# Properties predicted by machine learning for materials that may not exist (not first-principles results)

Calculations on Cd2SnSiP4 (space group I-4) with ML-r²SCAN + SOC yield a r²SCAN energy gap with spin-orbit interaction of 1.52 eV. With ML-r²SCAN + SOC, we obtain for Ag8CS6 (space group Pmn21) a r²SCAN energy gap with spin-orbit interaction of 0.89 eV. Calculations on SrSb2O4 (space group Cmcm) with ML-r²SCAN + SOC yield a r²SCAN energy gap with spin-orbit interaction of 1.75 eV. With ML-r²SCAN + SOC, we obtain for SnAlF7 (space group P21/m) a r²SCAN energy gap with spin-orbit interaction of 4.99 eV.